Surrogate-model predictions

crystal, system, method, E_B (neutral) [eV]
baddeleyite-type HfO2, one K atom in an interstitial position and substitutional N on the O site on neighbouring sites, ML-predicted HSE06, 4.36